| formula | symmetry | theory | intraband plasma frequency [eV] |
|---|---|---|---|
| ScPtAlSi | C2/m | ML-DFT (r2SCAN) | 3.45 |
| Sr6Al2NiSn9Ge12 | C2 | ML-DFT (r2SCAN) | 2.02 |
| Si3W3B8 | Pmm2 | ML-DFT (r2SCAN) | 4.00 |
| RbRu2O6 | P6_3/mcm | ML-DFT (r2SCAN) | 1.27 |